Wherever a method is named below, the value is a machine-learned estimate of what it would give, not a calculation or measurement. Some random noise has been added.

In ML-predicted r²SCAN, the segregation energy (negative when the best interface site is more stable than a site inside the semiconductor) associated with Pt3Si on SiGe(001) with a single N atom replacing Si at the interface (remark: an idealized interface) is -1.5 eV.
For the interfacial segregation energy for substitutional Sb on the Si site at an interface site in the a-Tb2O3/Si(001) stack (remark: an idealized interface; a learned potential made the glass), the ML-predicted r²SCAN value is -0.2 eV.
Turning to In at a site normally held by Si in the interfacial region of TiAl/Si(001) (remark: an idealized interface), the ML-predicted r²SCAN segregation energy (best interface site versus semiconductor bulk, negative values favour pile-up) amounts to -1.6 eV.
For a system consisting of Be at a site normally held by Si at the Zr5Ge3/SiGe(001) interface (remark: an idealized interface), the ML-predicted r²SCAN interfacial dopant segregation energy is -1.06 eV.
With exchange and correlation described by ML-predicted r²SCAN, the solute segregation energy (energy with the dopant at its preferred interface site less that with it in the semiconductor) for the Ni interstitial at the Zr3Si2/Ge(110) interface (remark: an idealized interface) is -1.88 eV.
The ML-predicted r²SCAN prediction for the interfacial dopant segregation energy of a single Zr interstitial located at the SiGe(110)/Lu (hcp) boundary (remark: an idealized interface) is -2.3 eV.
Note on an extra Fe atom between lattice sites at the interface between a-Al2Ti2O7 and Si(001) (remark: an idealized interface; a learned potential made the glass): interface segregation energy (referenced to the dopant inside the semiconductor, negative if the best interface site attracts it) with ML-predicted r²SCAN is 0.2 eV.
For Au on Ge(001) with a single N interstitial at the interface (remark: an idealized interface), we find the ML-predicted r²SCAN energy of segregation (dopant at the optimal interface site minus dopant in the semiconductor) to be -1.1 eV.
Note on interstitial Ni located at the Ge(001)/Mo8P5 boundary (remark: an idealized interface): segregation energy (minimum dopant energy over interface sites minus its energy within the semiconductor) with ML-predicted r²SCAN is about -1.8 eV.
At the ML-predicted r²SCAN level, the bulk-to-interface segregation energy for alpha-FeSi2 (tetragonal) on Ge(001) with the Nb interstitial at the interface (remark: an idealized interface) is -3.9 eV.
